Estimated by a model fitted to DFT

crystal & space group & case & theory & migration barrier [eV] \\
\hline
silicon carbide & F-43m & migration of the Co interstitial, 3C, +2 charge state & surrogate r2SCAN & 2.42 \\